Estimated by a model fitted to DFT

surrogate DFT-HSE06 run on α-SnO, Cu–Nb complex (Cuᵢ–Nb_Sn) finished: binding energy of the complex (> 0 is attractive) for neutral pair from neutral constituents = -0.12 eV
ML-DFT-HSE06 run on 3C-SiC (F4̄3m, No. 216), Te–O complex (Te_C–O_C) finished: binding energy of the complex (> 0 is attractive) for (O_C-Te_C) (q = +2) from O_C (q = 0) + Te_C (q = +2) = 1.25 eV
ML-predicted DFT-HSE06 run on h-BN, Cr–W complex (Crᵢ–W_B) (remark: shallow levels aren't counted) finished: transition level ε(2+/3+) measured from the VBM = 0.81 eV
ML-estimated DFT-HSE06 run on wurtzite AlN (P63mc), Si on Al's site next to Ta on Al's site finished: binding energy of the complex (> 0 is attractive) for neutral pair from neutral constituents = 1.04 eV